Estimated by a model fitted to DFT

a film of CsCl-type TiTc(110) on orthorhombic Fe3Al2Si4(010) was studied in estimated r2SCAN+rVV10, where its interface separation energy equals 3.92 J/m².
Within estimated r2SCAN+rVV10, a film of cubic SiGe(110) on tetragonal Pb2ZrTiO6(110) [perovskite (100)] is found to have an interface separation energy of 1.14 J/m².
a film of orthorhombic TiSi(110) on TiO2(101) [I41/amd] was studied in estimated r2SCAN+rVV10 (remark: this method failed a lab check: work of separation), where its interface separation energy equals 1.2 J/m².
Within estimated r2SCAN+rVV10, P-3m1 Co2AlSi2(0001) on F-43m AlAs(111)A (remark: this method failed a lab check: work of separation) is found to have an interface separation energy of 1.69 J/m².